Source of all values: a machine-learned model estimating the named method's output, not calculations or measurements. Some random noise has been added.

Method: estimated HSE06; property: defect-pair binding energy; structure: substitutional Cr and a single Pt interstitial in adjacent positions in the germanium lattice (remark: all defects neutral); value: 1.31 eV.
Method: estimated r2SCAN; property: interface segregation energy (lowest-energy interface site minus semiconductor bulk site); structure: a single Al atom replacing Si at the buried interface of MoNi3 (relaxed from COD 1522820)-covered Si(110) (remark: an idealized interface); value: -1.3 eV.
When one Sc atom in an interstitial position at the plane of contact between Mo3Si and Si(110) (remark: an idealized interface) is treated with estimated r2SCAN, the segregation energy per dopant atom is about -2.4 eV.
If you need the work of adhesion (energy per area to part the interface into relaxed surfaces, leaving the impurity where the energy is lower) for the Ag(001)-on-ζ-Fe2N-type W2C(111) interface carrying 1.17 ML of F (remark: not checked against measurements), estimated r2SCAN gives about 1.01 J/m².
Q: What is the estimated HSE06 sequential binding energy (energy with which the preformed neutral cluster holds one further neutral interstitial) for Fe at an interstitial site attached to the NV complex in silicon? A: about 3.3 eV.
With exchange and correlation described by estimated r2SCAN+rVV10, the relaxed work of separation (cost per unit area of detaching the film, with the impurity on the more favourable face) for wurtzite-type ZnO(10-10) coated with Re(0001), with 12.9 atoms/nm² of S at the boundary (remark: this method failed a lab check: a work of adhesion's change between two substrates) is 0.5 J/m².
The short answer is that the estimated r2SCAN interfacial dopant segregation energy for the LaSi2/SiGe(001) heterointerface hosting interstitial vanadium (remark: an idealized interface) is -1.5 eV.
What does estimated r2SCAN+rVV10 give for the relaxed work of separation of the Ag(001)/rutile-type MgF2(110) interface after the addition of a sheet density of 3.0e14 Cl atoms per cm² (remark: this method failed a lab check: a work of adhesion's change between two substrates)? 0.6 J/m².
We consider Pt(111) deposited over 9.0e14 atoms/cm² of C on B-ended TiB2(0001) (aluminium diboride structure) (remark: not checked against measurements), for which the estimated r2SCAN film-substrate work of separation (including relaxation, with the impurity remaining on the surface where it is more stable) is 2.2 J/m².
We report the estimated r2SCAN best-site segregation energy (interface minus semiconductor interior) for Pt7Cu on Si(110) with an interstitial S atom at the interface (remark: an idealized interface) as -2.1 eV.
Modelling the nearest-neighbour configuration of the Cu_i defect and Co on the Cu sublattice in cuprite Cu2O with estimated HSE06, one finds that the association energy (energy released on pairing, with all species neutral) is 0.8 eV.
